Machine-learning estimates, not calculations

a film of SrMg(110) on Zr5Te6(10-11) was studied in ML-predicted r2SCAN+rVV10, where its work of separation equals 1.09 J/m².
Within ML-predicted r2SCAN+rVV10, a film of ThNi2(10-10) on Ho(10-10) is found to have a work of separation of 3.99 J/m².
Within ML-predicted r2SCAN+rVV10, a film of TaB2(10-11) on Ti2N(110) is found to have a work of separation of 3.72 J/m².
Within ML-predicted r2SCAN+rVV10, R-3m Ca2PI(0001) on P63mc CdSe(11-20) is found to have a work of separation of 0.3 J/m².
Within ML-predicted r2SCAN+rVV10, P63/mmc Ru(0001) on Fm-3m ScN(100) (remark: this method failed a lab check: work of separation) is found to have a work of separation of 2.17 J/m².
Within ML-predicted r2SCAN+rVV10, a film of monoclinic BiVO4(11-1) on CaMoO4(101) is found to have a work of separation of 1.44 J/m².
Within ML-predicted r2SCAN+rVV10, a film of Zn(0001) on InSe(0001) (P-6m2) (remark: this method failed a lab check: work of separation) is found to have a work of separation of 0.34 J/m².
Within ML-predicted r2SCAN+rVV10, P213 ZrOS(100) on Cmcm AgCuS(010) is found to have a work of separation of 1.4 J/m².
Within ML-predicted r2SCAN+rVV10, a film of Sb2Te(0001) on Nb3Te(111) is found to have a work of separation of 2.39 J/m².
Within ML-predicted r2SCAN+rVV10, a film of Mg3Sb2(10-11) on SnF3(100) is found to have a work of separation of 0.58 J/m².
a film of La2TiO5(100) on AgCl(110) was studied in ML-predicted r2SCAN+rVV10, where its work of separation equals 1.35 J/m².
a film of MgSe2(110) on CdTe(110) was studied in ML-predicted r2SCAN+rVV10, where its work of separation equals 0.8 J/m².
Within ML-predicted r2SCAN+rVV10, a film of KBr(110) on CaIr2P2(10-10) is found to have a work of separation of 0.63 J/m².
Within ML-predicted r2SCAN+rVV10, a film of Nb3Au(111) on DyH2(111) is found to have a work of separation of 2.51 J/m².
Within ML-predicted r2SCAN+rVV10, a film of MgV2O6(001) on Nb2O5(001) is found to have a work of separation of 1.18 J/m².
Within ML-predicted r2SCAN+rVV10, a film of Hf(0001) on ScB2(11-20) is found to have a work of separation of 4.41 J/m².
Pmmn RuB2(110) on Pm-3m Pd3Sn(110) was studied in ML-predicted r2SCAN+rVV10, where its work of separation equals 3.6 J/m².
Fm-3m Li2Te(111) on Fm-3m Rb2PtCl6(111) was studied in ML-predicted r2SCAN+rVV10, where its work of separation equals 0.38 J/m².
Fe(110) on BaO-ended BaZrO3(001) (cubic perovskite structure) was studied in ML-predicted r2SCAN+rVV10 (remark: this method failed a lab check: a work of adhesion's change between two substrates), where its work of separation equals 1.16 J/m².
R-3m KPrTe2(0001) on Fd-3m C(111) was studied in ML-predicted r2SCAN+rVV10, where its work of separation equals 0.98 J/m².
Pm-3m YPd3(111) on Fm-3m NiSi2(111) was studied in ML-predicted r2SCAN+rVV10, where its work of separation equals 2.95 J/m².
P63/m Nb3Te4(10-10) on Pm-3n W(100) was studied in ML-predicted r2SCAN+rVV10, where its work of separation equals 2.74 J/m².
Within ML-predicted r2SCAN+rVV10, a film of Cu(100) on ZnGeO3(0001) (remark: this method failed a lab check: work of separation) is found to have a work of separation of 1.25 J/m².
Within ML-predicted r2SCAN+rVV10, a film of CeO2(110) on LaTaO4(100) is found to have a work of separation of 2.32 J/m².
a film of NbIr(101) on SbI3(0001) was studied in ML-predicted r2SCAN+rVV10 (remark: this method failed a lab check: work of separation), where its work of separation equals 1.15 J/m².
a film of W5Si3(101) on Os(0001) was studied in ML-predicted r2SCAN+rVV10, where its work of separation equals 5.52 J/m².
a film of Cu3Al(001) on Nb3Ge(100) was studied in ML-predicted r2SCAN+rVV10, where its work of separation equals 3.19 J/m².
Within ML-predicted r2SCAN+rVV10, a film of Cu3Al(001) on ScSi(001) is found to have a work of separation of 2.42 J/m².
a film of MnBi(10-10) on CuInO2(01-12) was studied in ML-predicted r2SCAN+rVV10 (remark: this method failed a lab check: work of separation), where its work of separation equals 1.05 J/m².
a film of K2O(111) on Sb2Se3(100) was studied in ML-predicted r2SCAN+rVV10, where its work of separation equals 0.29 J/m².
a film of BP(110) on SnS(100) was studied in ML-predicted r2SCAN+rVV10, where its work of separation equals 0.45 J/m².
Within ML-predicted r2SCAN+rVV10, Cmcm ZrSi2(010) on Amm2 KNbO3(100) (remark: this method failed a lab check: work of separation) is found to have a work of separation of 0.7 J/m².